These calculated values have been blurred a little, so none is exact.

For Cl as an interstitial at the interface of Si on Si0.75Ge0.25(001) (1.66×10¹⁴ per cm²) (remark: the alloy is an ordered stand-in), the partition energy ΔE (in Si − in Si0.75Ge0.25) at the approximate r2SCAN level of theory is -0.17 eV.
For the charge-state transition level (2+/+) referenced to the VBM of the La(Zr)–Y(Hf) pair in ordered Hf0.5Zr0.5O2 (Pc, an ordered alloy) (remark: the host may rearrange around La_Zr–Y_Hf(+2); the host may rearrange around La_Zr–Y_Hf(+1)), approximate r2SCAN yields about 0.13 eV.
The approximate PBE0 data give the binding energy of the complex ((Be(Al)–Hf(Al))′ from Be(Al)′ + Hf(Al)^{×}, > 0 is attractive) for Be on Al's site next to Hf on Al's site in wurtzite AlN (P63mc) as 0.52 eV.
With the approximate HSE06 functional, the binding energy of the complex (Fermi energy at mid-gap, > 0 is attractive) for the F(O)–In(Hf) pair in monoclinic HfO2 works out to about 0.37 eV.
The solute segregation energy ΔE_seg referenced to a bulk-like site in Ge for the Si0.5Ge0.5/Ge(001) heterojunction with an interfacial Ge or Si atom replaced by Ga (1.55×10¹⁴ per cm²) (remark: the alloy is an ordered stand-in), according to approximate HSE06, is 0.02 eV.
The site energy when replacing gallium in the interior of GaAs, with the main interface site taken as zero for Be replacing Ga or In at the interface of In0.5Ga0.5P grown on GaAs(001) (1.56×10¹⁴ per cm²), according to approximate HSE06, is about -0.02 eV.
We consider In0.0625Al0.9375P/Al0.75Ga0.25P on GaP(001), for which the approximate HSE06 + SOC barrier height for electrons going from In0.0625Al0.9375P to Al0.75Ga0.25P is about 0.34 eV.
